Machine-learning estimates, not calculations

film of P4/mcc TaTe₄(100) on C2/m NbAs₂(001) by ML-r²SCAN+rVV10 -> separation work 1.25 J/m^2